Formula & Symmetry & Case & Method & Remark & Result \\
\hline
tetragonal Hf2AgTe14Rh & #88 & - & ML-r2SCAN & - & absorption cross section per unit volume of a small sphere in water from 700 to 1350 nm 3.83 μm²/μm³ \\
Si2SeS3 & Cm & P on S's site & ML-HSE06 & further charges may be stable & (0/1−) thermodynamic transition level below the conduction band edge 1.52 eV \\